Machine-learning estimates for possibly hypothetical materials.

We ran ML-r2SCAN meta-GGA on RbSc₂Fe₂O₂ (R3̄c) and found that its Young's modulus is 112 GPa.

We ran ML-r2SCAN+rVV10 on SrAlMoN3 (Cc) and found that its Young's modulus is 144 GPa.

When Zr₃NbFe₄B₈ (Pm) is calculated with ML-r2SCAN meta-GGA, the Young's modulus is 392 GPa.

We ran ML-r2SCAN meta-GGA on Hf₃Mn₇B₂H₁₂ (Cmmm) and found that its Young's modulus is 174 GPa.